Machine-learning estimates for real and hypothetical materials (not calculations)

amorphous Sb14Cs14Te72 by ML-r2SCAN+D3 (remark: a learned potential made the glass) → E_form -0.21 eV atom⁻¹
amorphous Te₆₆Ge₃₁Sb₃ by ML-r2SCAN+D3 (remark: a learned potential made the glass) → E_form 0.06 eV atom⁻¹
amorphous Si62Y38 oxynitride with 23% N by ML-r2SCAN (remark: a learned potential made the glass) → E_form -2.79 eV atom⁻¹
amorphous Se₉₀Ga₆Ge₄ by ML-r2SCAN+D3 (remark: a learned potential made the glass) → E_form -0.03 eV atom⁻¹
amorphous Ge69Sr31 oxynitride with 14% N by ML-r2SCAN (remark: a learned potential made the glass) → E_form -2.18 eV atom⁻¹
amorphous Ga₀.₆₇Ta₀.₃₃O₁.₅₉N₀.₁₆ by ML-r2SCAN (remark: a learned potential made the glass) → E_form -2.38 eV atom⁻¹
amorphous Ta₂O₅-SiO₂ (molar ratio 51.5:48.5) by ML-r2SCAN (remark: a learned potential made the glass) → E_form -2.91 eV atom⁻¹
amorphous Al55Si26La19 oxide by ML-r2SCAN (remark: a learned potential made the glass) → E_form -3.21 eV atom⁻¹
amorphous Si91Mg9 oxynitride with 18% N by ML-r2SCAN (remark: a learned potential made the glass) → E_form -2.51 eV atom⁻¹
amorphous Ga₂O₃-Ta₂O₅ (molar ratio 93:7) by ML-r2SCAN (remark: a learned potential made the glass) → E_form -2.31 eV atom⁻¹
amorphous Si₀.₇₅Ti₀.₂₁La₀.₀₄O₁.₁N₀.₅₉ by ML-r2SCAN (remark: a learned potential made the glass) → E_form -2.25 eV atom⁻¹
amorphous Ga₂O₃-TiO₂ (molar ratio 94.2:5.8) by ML-r2SCAN (remark: a learned potential made the glass) → E_form -2.26 eV atom⁻¹
amorphous SiO₂-Sc₂O₃-Ta₂O₅ (molar ratio 74.2:13.2:12.6) by ML-r2SCAN (remark: a learned potential made the glass) → E_form -3.05 eV atom⁻¹
amorphous Sb52Al25Sr16Y7 oxide by ML-r2SCAN (remark: a learned potential made the glass) → E_form -2.47 eV atom⁻¹
amorphous As53Y47 oxynitride with 28% N by ML-r2SCAN (remark: a learned potential made the glass) → E_form -2.31 eV atom⁻¹
amorphous Se₅₄Si₂₀Ge₁₉Te₇ by ML-r2SCAN+D3 (remark: a learned potential made the glass) → E_form -0.25 eV atom⁻¹
amorphous Li54Si35Sr11 oxide by ML-r2SCAN (remark: a learned potential made the glass) → E_form -2.84 eV atom⁻¹
amorphous As68Mg32 oxide by ML-r2SCAN (remark: a learned potential made the glass) → E_form -2.19 eV atom⁻¹
amorphous SiO₂-TiO₂-MgO (molar ratio 69:21:10) by ML-r2SCAN (remark: a learned potential made the glass) → E_form -2.95 eV atom⁻¹
amorphous SiO₂-La₂O₃-Al₂O₃ (molar ratio 65.8:27.5:6.7) by ML-r2SCAN (remark: a learned potential made the glass) → E_form -3.32 eV atom⁻¹
amorphous Te₇₅Si₁₈Ge₇ by ML-r2SCAN+D3 (remark: a learned potential made the glass) → E_form 0.05 eV atom⁻¹
amorphous Se₆₉Si₂₃Te₈ by ML-r2SCAN+D3 (remark: a learned potential made the glass) → E_form -0.24 eV atom⁻¹
amorphous Si₀.₆₆Sr₀.₂₂Y₀.₁₂O₁.₅₇N₀.₁ by ML-r2SCAN (remark: a learned potential made the glass) → E_form -3.00 eV atom⁻¹
amorphous Al51Mg29Ti11Si9 oxide by ML-r2SCAN (remark: a learned potential made the glass) → E_form -3.06 eV atom⁻¹
amorphous Se₆₂Sb₁₅S₁₂Te₇Ge₄ by ML-r2SCAN+D3 (remark: a learned potential made the glass) → E_form -0.04 eV atom⁻¹
amorphous As55Te45 by ML-r2SCAN+D3 (remark: a learned potential made the glass) → E_form 0.12 eV atom⁻¹
amorphous Al10Ge15Se75 by ML-r2SCAN+D3 (remark: a learned potential made the glass) → E_form -0.24 eV atom⁻¹
amorphous S₆₅Ge₂₄Si₈Se₃ by ML-r2SCAN+D3 (remark: a learned potential made the glass) → E_form -0.33 eV atom⁻¹
amorphous Ga₀.₆Mg₀.₄O₁.₂N₀.₀₆ by ML-r2SCAN (remark: a learned potential made the glass) → E_form -2.35 eV atom⁻¹
amorphous SiO₂-La₂O₃-Y₂O₃ (molar ratio 55.1:27.5:17.4) by ML-r2SCAN (remark: a learned potential made the glass) → E_form -3.47 eV atom⁻¹
amorphous Al54Ge46 oxynitride with 36% N by ML-r2SCAN (remark: a learned potential made the glass) → E_form -2.00 eV atom⁻¹
amorphous Ge48Si11Te17Se24 by ML-r2SCAN+D3 (remark: a learned potential made the glass) → E_form -0.02 eV atom⁻¹